Machine-learning estimates, not calculations

crystal  functional  remark  work of separation [J/m²]
MgB$_{2}$(10$\bar{1}$1)/SrCuAs(10$\bar{1}$2) interface  estimated r2SCAN+rVV10  this method failed a lab check: work of separation  1.5
TbHg(100)/c-BN(110) interface  estimated r2SCAN+rVV10  this method failed a lab check: work of separation  2.3
CaAg(111)/TaS$_{2}$(0001) interface  estimated r2SCAN+rVV10  -  2.1
R-3m Sb(01-15) on Im-3m Ta(110)  estimated r2SCAN+rVV10  -  2.6
Hf(0001)/Y$_{2}$C(0001) interface  estimated r2SCAN+rVV10  -  2.6
LiZn(110)/CrO$_{2}$(100) interface  estimated r2SCAN+rVV10  -  2.7
LaYO$_{3}$(100)/SrN$_{6}$(011) interface  estimated r2SCAN+rVV10  -  1.1
Fm-3m NdS(100) on Fm-3m Ag(100)  estimated r2SCAN+rVV10  -  1.3
Fm-3m La(100) on C2/m Al2O3(100)  estimated r2SCAN+rVV10  this method failed a lab check: work of separation  0.7
Zn(10$\bar{1}$0)/GdAlO$_{3}$(110) interface  estimated r2SCAN+rVV10  this method failed a lab check: work of separation  0.9
Pnnm CuSe2(010) on R-3m CaCN2(11-20)  estimated r2SCAN+rVV10  this method failed a lab check: work of separation  0.4
TiSi$_{2}$(010) [Cmcm]/VN(100) interface  estimated r2SCAN+rVV10  -  2.5